compound  symmetry  system  theory  phonon thermal conductivity of the isotopically pure crystal [W/m-K]
monoclinic Hg<sub>2</sub>P<sub>4</sub>Se<sub>9</sub>S<sub>3</sub>  C2  temp. 300 K  ML-r2SCAN+rVV10  0.76
monoclinic CrNF<sub>3</sub>  Pc  temp. 300 K  ML-r2SCAN+rVV10  1.82